Properties predicted by machine learning for materials that may not exist

Crystal  Space group  Case  Theory  Result
Co₉TbSi₂  No. 141  -  ML-DFT-r2SCAN  vibrational contribution to the free energy at 298 K -3 meV per atom
AuMg  No. 221  -  ML-DFT-r2SCAN  absorption cross section per unit volume of a small sphere in water from 400 to 700 nm 8.40 μm²/μm³
SnAu₂BaAs  No. 11  -  ML-r2SCAN+rVV10  colour parameter L* 73.3
SnNiTe  No. 216  -  ML-DFT-r2SCAN  density of states at the Fermi level 0.325 per eV per atom
OsCuTeO₆  No. 7  -  ML-DFT-r2SCAN  crystal density 7.85 g/cm³
CdZn₇Mg₈Si₁₆As₃₂  No. 82  -  ML-r2SCANh  magnetic moment per atom 0.000 μB per atom
K₂SrF₁₁  No. 140  -  ML-DFT-r2SCAN  electron effective mass along c 10.4 m_e
V₂Al₂NbBO₁₂  No. 176  T = 300 K  ML-DFT-r2SCAN  lattice thermal conductivity at a crystallite size of 100 nm 3.68 W/m·K
Hf₄CrCa₂₃O₃₂  No. 10  -  ML-DFT-r2SCAN  r2SCAN-calculated gap in the absence of spin-orbit effects 1.20 eV
TiIr9Sn2  P4/mmm  -  ML-DFT-r2SCAN  density of states at the Fermi level 0.584 per eV per atom
Ga₅ScLa₄  No. 123  -  ML-DFT-r2SCAN  absorption cross section per unit volume of a small sphere in water from 400 to 700 nm 14.7 μm²/μm³
In₂PtFe₂Y₃Sb  No. 38  -  ML-DFT-r2SCAN  imaginary part of the interband dielectric function at 3 eV 13.8
RuCoY₂O₇  No. 74  T = 300 K  ML-r2SCAN+U  median heat-carrier MFP 34.1 nm
CsAlSi18  I4  -  ML-DFT-r2SCAN  electron effective mass along c 0.48 m_e
CaBi₂F₈  No. 12  -  ML-r2SCAN shifted to the HSE06 gap  Abbe no. 43.0
Ag₂GaRh₅  No. 55  -  ML-DFT-r2SCAN  unscreened plasma energy of the conduction electrons 3.48 eV